Calculated results with some random noise added

monoclinic HfO2 in No. 14, F–Sn complex (F(i)–Sn(Hf)); approximate HSE (remark: Sn_Hf–F_i(+1) can rearrange into a lower defect; Sn_Hf–F_i(+1) is lower with its parts further apart; Sn_Hf–F_i can rearrange into a lower defect); (+/0) thermodynamic transition level above the valence band edge 0.9 eV
wurtzite GaN in P63mc, Mg on Ga's site next to a vacancy of Ga; approximate HSE (remark: Mg_Ga–v_Ga can rearrange into a lower defect); (2-/3-) thermodynamic transition level above the valence band edge 2.26 eV